Estimated by a model fitted to DFT

Task: estimate the ML-hybrid DFT (HSE06) result for C on Ga's site next to a vacancy of Ga in beta-Ga2O3 [C2/m].
Answer: binding energy (positive if they attract) (between neutral defects) 4.13 eV

Task: estimate the ML-hybrid DFT (HSE06) result for interstitial Zr diffusion in β-Si3N4 (+4 charge state).
Answer: migration barrier 0.69 eV

Task: estimate the estimated hybrid DFT (HSE06) result for the H-Mn pair (H_i–Mn_i) in rutile SnO2 [P4_2/mnm].
Answer: binding energy (positive if they attract) (Fermi level at the conduction band's bottom) 0.36 eV

Q: What does ML-estimated hybrid DFT (HSE06) give for B on In's site next to Be on In's site in bixbyite In2O3 [Ia-3]?
A: The binding energy (positive if they attract) (between neutral defects) is 0.43 eV.